A fitted model's guesses (not simulated directly).

According to ML-DFT-r2SCAN, TiAl2GaCoPt15 (#156) has an absorption cross section per particle volume (C_abs/V) for a small sphere immersed in water, 400 to 700 nm of 9.7 μm²/μm³.
According to ML-DFT-r2SCAN, La2Ru3As (#166) has an absorption cross section per particle volume (C_abs/V) for a small sphere immersed in water, 400 to 700 nm of 13.4 μm²/μm³.
At the ML-DFT-r2SCAN level, SrPd2Zn3 (#191) shows an absorption cross section per particle volume (C_abs/V) for a small sphere immersed in water, 400 to 700 nm of 32.6 μm²/μm³.
According to ML-DFT-r2SCAN, TiCu6Sb (#123) has an absorption cross section per particle volume (C_abs/V) for a small sphere immersed in water, 400 to 700 nm of 13.7 μm²/μm³.